Machine-learning estimates, not calculations

Q: What does estimated HSE give for As on C's site next to interstitial Cr in 4H-SiC (P63mc)?
A: The binding energy (positive if they attract) (between neutral defects) is 0.88 eV.

Q: What does surrogate HSE give for the $\mathrm{F_{i}}$–$\mathrm{Mn_{Al}}$ pair in α-Al$_{2}$O$_{3}$ (remark: shallow levels aren't counted)?
A: The transition level below conduction band (-1/-2) is 3.7 eV.

Q: What does surrogate HSE give for the $\mathrm{F_{i}}$–$\mathrm{Cr_{i}}$ pair in o-HfO$_{2}$ (Pca2$_{1}$, orthorhombic) (remark: shallow levels aren't counted)?
A: The transition level above valence band (-1/-2) is 5.1 eV.